Calculated results with some random noise added

Within approximate HSE, the V(In)–Mg(Zn) pair in monoclinic InGaZnO4 [P2/m] (ordered arrangement of the alloy atoms) (remark: the host may rearrange around Mg_Zn–v_In(0); Mg_Zn–v_In can rearrange into a lower defect; the host may rearrange around v_In(0)) is found to have an association energy for (Mg(Zn)-V(In))^{0} from Mg(Zn)^{0} + V(In)^{0} (isolated defects minus complex) of 0.15 eV.
Within approximate HSE, the Cl(i)–Bi(Si) pair in diamond cubic Si [Fd-3m] is found to have an association energy for (Bi(Si)-Cl(i))^{0} from Bi(Si)^{0} + Cl(i)^{0} (isolated defects minus complex) of 0.41 eV.